Task: estimate the ML-DFT-r2SCAN result for amorphous Ge47Te29S13Se11 (remark: a learned potential made the glass).
Answer: static dielectric constant 24.9

Task: estimate the ML-DFT-r2SCAN result for Ti3MnFeCu4Sn4 in Immm.
Answer: estimated band gap 0.00 eV

Q: What does ML-DFT-r2SCAN give for BeB16N16 in P3m1?
A: The hole mass is 1.10 m_e.

Q: What does ML-r²SCAN+rVV10 give for TiAl(001) (P4/mmm) deposited on Ta2GaC(0001) (P6_3/mmc) (remark: this method failed a lab check)?
A: The work of separation is 5.45 J/m².

Q: What does an ML model of the study of a defect (r²SCAN+rVV10, against HSE06's band edges, with one trapped carrier's self-interaction removed) give for Be on Al's site in InAlAs2 in P-4m2 (remark: further charges may be stable)?
A: The defect's formation energy in mid-gap, under the growth that favours it is 0.12 eV.

Q: What does an ML model of a dielectric-dependent hybrid + spin-orbit coupling give for the LaYO3/AgTaO3 heterojunction on a (001) PrScO3 substrate (remark: this method failed a lab check)?
A: The electron barrier from the first layer into the second is -3.02 eV.

Q: What does ML-DFT-r2SCAN give for an In2Se2S(110) slab in I4_1md?
A: The surface energy is 0.35 J/m².

Task: estimate the ML-HSE06 + spin-orbit coupling result for the GaAs0.875P0.125/GaAs heterojunction on a (001) MgS0.6875Se0.3125 substrate (remark: this method failed a lab check).
Answer: electron barrier from the first layer into the second -0.05 eV

Task: estimate the ML-DFT-PBEsol result for a HfAu3(021) slab in Pmmn.
Answer: work function 4.72 eV

Q: What does ML-DFT-r2SCAN give for an isolated Sr solute atom in Mo in Im-3m?
A: The heat of solution from its element is 4.84 eV.

Q: What does ML-r²SCAN+rVV10 give for Pd(001) on LiF(110) (rock salt structure) (remark: this method failed a lab check)?
A: The work of separation is 0.66 J/m².

Q: What does ML-DFT-r2SCAN give for Sc6Fe16Si7 in Fm-3m (remark: without LO-TO splitting)?
A: The highest zone-center phonon frequency is 413 cm⁻¹.

Q: What does ML-HSE06 + spin-orbit coupling give for the In0.375Ga0.625As0.8125Sb0.1875/In0.6875Ga0.3125P heterojunction on a (110) ZnSe0.375Te0.625 substrate (remark: this method failed a lab check)?
A: The hole barrier from the first layer into the second is 0.55 eV.

Q: What does ML-DFT-r2SCAN give for Ca5In5Si in P-6m2?
A: The shear modulus is 22.5 GPa.

Task: estimate the ML-r²SCAN+rVV10 result for Rb3ZnGe2As3 in P4/mbm.
Answer: hole mass 1.10 m_e

Q: What does ML-r²SCANh give for MgAl2SiC3 in Pbca?
A: The static dielectric constant is 18.7.

Task: estimate the ML-r²SCAN+rVV10 result for GaB2 in P6/mmm.
Answer: bulk modulus 167 GPa

Q: What does ML-r²SCAN+rVV10 give for NiMgGeO4 in P-1?
A: The estimated band gap is 2.31 eV.

Task: estimate the ML-r²SCAN+rVV10 result for non-crystalline C41B28Si17N14 (2.854 g/cc) (remark: a learned potential made the glass).
Answer: Young's modulus 331 GPa

Task: estimate the ML-DFT-r2SCAN result for Ba7Cd2Mg4Hf4O21 in Cm.
Answer: mean lattice thermal conductivity with one isotope of each element at 300 K by the Boltzmann equation in r2SCAN 2.22 W/(m K)

Task: estimate the ML-DFT-r2SCAN result for HfZn2 on top of Si(110), with interfacial In.
Answer: interface energy 0.66 J/m²

Q: What does ML-DFT-r2SCAN give for a neutral O vacancy in LiPd3O6 in C2/m (O-rich)?
A: The formation energy is 1.20 eV.

Q: What does ML-DFT-r2SCAN give for K2AlAgAsP in P-1?
A: The hole mass is 0.87 m_e.

Task: estimate the ML-DD-RSH-CAM result for Li on Mg's site in MgGeO3 in R-3 (remark: further charges may be stable).
Answer: transition level above valence band (0/-1) 2.39 eV